A fitted model's guesses for possibly hypothetical materials

| compound | functional | remark | work of separation [J/m²] |
|---|---|---|---|
| paraelectric BaAl$_{2}$O$_{4}$(10$\bar{1}$0) with a cubic KTaO$_{3}$(110) overlayer, fit 2 | ML-r2SCAN+rVV10 | this method failed a lab check | 1.97 |
| F-43m GaAs(110) on I-4 Ni3P(110) | ML-r2SCAN+rVV10 | this method failed a lab check | 1.41 |
| tetragonal Cs$_{2}$HgO$_{2}$(001) with a monoclinic Ni$_{3}$Sn$_{4}$(001) overlayer | ML-r2SCAN+rVV10 | this method failed a lab check | 0.37 |
| hexagonal CaAgP(10$\bar{1}$0) with a trigonal MgBr$_{2}$(0001) overlayer | ML-r2SCAN+rVV10 | this method failed a lab check | 0.31 |